* chalcopyrite SnBeP2, neutral Vac_P center, P-rich conditions: ML-r2SCAN+rVV10 formation energy E_f 2.21 eV
* amorphous Si54Ge24Y22 oxide: ML-r2SCAN+rVV10 (remark: a learned potential made the glass) density 3.36 g/cm^3
* MnHf2S4 (space group C2/m): ML-r2SCAN+rVV10 predicted bandgap 0.00 eV
* AgAsSe3 (space group Pca21), (100) surface: ML-r2SCAN+rVV10 valence band maximum below the vacuum level 5.40 eV